Calculated results with some random noise added

At the approximate HSE06 hybrid DFT level, N migration by the interstitial mechanism in Al2O3 in C2/m (θ-phase, charge -1) shows a migration barrier along [0 1 0] of 1.35 eV.
According to approximate HSE06 hybrid DFT, Mg_Sc–Mg_Sc in cubic scandia has a transition level ε(2−/0) measured from the VBM of 1.62 eV.
At the approximate HSE06 hybrid DFT level, Si_Al–Ca_Al in AlN (aluminum nitride) shows a transition level ε(1+/2+) measured from the VBM of 0.25 eV.
At the approximate HSE06 hybrid DFT level, the Ti–vacancy pair moving on the Hf sublattice in polar orthorhombic hafnia (-4 charge state) shows a migration barrier along [0 0 1] of 2.43 eV.
According to approximate HSE06 hybrid DFT, Si on Hf's site next to a vacancy of O in HfZrO4 in Pc (an ordered alloy) has a transition level ε(1−/0) measured from the VBM of 4.96 eV.
According to approximate r2SCAN meta-GGA, migration of the Mo interstitial in β-gallium(III) oxide (+2 charge state, unpaired electrons: 2) (remark: In r2SCAN a form with the displaced host atom further from the guest, or the host further rearranged, lies up to 0.3 eV below the lowest compact form) has a migration barrier along [0 1 0] of 1.65 eV.
At the approximate HSE06 hybrid DFT level, Ge_Y–Ge_Y in bixbyite yttria shows an Eb (Ge_Y (q = -1) + Ge_Y (q = +1) → (Ge_Y-Ge_Y) (q = 0), > 0 is attractive) of 1.2 eV.
According to approximate HSE06 hybrid DFT, C_O–C_O in monoclinic zirconium dioxide (remark: a level of C_O–C_O may be missing) has a transition level ε(2+/4+) measured from the VBM of 2.49 eV.
According to approximate HSE06 hybrid DFT, migration of the Ni interstitial in zircon-type ZrSiO4 (+2 charge state, unpaired electrons: 2) has a migration barrier along [0 0 1] of 0.91 eV.
According to approximate HSE06 hybrid DFT, Zr_Si–Zr_Si in quartz (silica) in #154 has a transition level ε(0/1+) measured from the VBM of 0.43 eV.
At the approximate HSE06 hybrid DFT level, Li_i–Cd_Ga in GaN (gallium nitride) shows an Eb (Cd_Ga (q = -1) + Li_i (q = +1) → (Cd_Ga-Li_i) (q = 0), > 0 is attractive) of 0.85 eV.
At the approximate HSE06 hybrid DFT level, P_In–P_In in InP (indium phosphide) shows an Eb (neutral defects, > 0 is attractive) of 1.03 eV.
At the approximate r2SCAN meta-GGA level, migration of the Cr interstitial in rutile tin dioxide (+3 charge state, unpaired electrons: 3) (remark: By the program's test, r2SCAN's top is a crossing of two electronic states, and not a smooth saddle) shows a migration barrier along [0 0 1] of 1.61 eV.
According to approximate HSE06 hybrid DFT, H_i–H_i in 3C-silicon carbide in #216 has an Eb (EF = Ev + Eg/2, > 0 is attractive) of 0.07 eV.
At the approximate r2SCAN meta-GGA level, the Ta–vacancy pair moving on the Ti sublattice in C54 titanium disilicide shows a migration barrier in all three dimensions of 4.48 eV.
At the approximate r2SCAN meta-GGA level, migration of the N interstitial in zinc-blende ZnS (-1 charge state) shows a migration barrier in all three dimensions of 1.25 eV.
According to approximate r2SCAN meta-GGA, As migration by the interstitial mechanism in MgO in Fm-3m (rock-salt, charge -1) has a migration barrier in all three dimensions of 1.8 eV.
At the approximate HSE06 hybrid DFT level, F on O's site next to interstitial F in InGaZnO4 in P2/m (an ordered alloy) (remark: F_i can rearrange into a lower defect) shows an Eb (F_O (q = +1) + F_i (q = -1) → (F_O-F_i) (q = 0), > 0 is attractive) of 0.82 eV.
At the approximate HSE06 hybrid DFT level, N_O–F_O in HfSiO4 (hafnium silicate) in #141 shows an Eb (F_O (q = +1) + N_O (q = +2) → (F_O-N_O) (q = +3), > 0 is attractive) of -0.3 eV.
At the approximate HSE06 hybrid DFT level, S_N–C_B in BN (boron nitride) in #216 (remark: C_B–S_N(0) can rearrange into a lower defect; C_B–S_N(-2) can rearrange into a lower defect; C_B–S_N(-2) has rearranged away from the named sites; C_B–S_N can rearrange into a lower defect) shows a transition level ε(2−/0) measured down from the CBM of 0.25 eV.
According to approximate HSE06 hybrid DFT, H_i–V_Zn in ZnTe (zinc telluride) has an Eb (neutral defects, > 0 is attractive) of 2.74 eV.
At the approximate HSE06 hybrid DFT level, V_N–Ti_Si in β-silicon nitride in #176 shows a transition level ε(0/1+) measured from the VBM of 1.91 eV.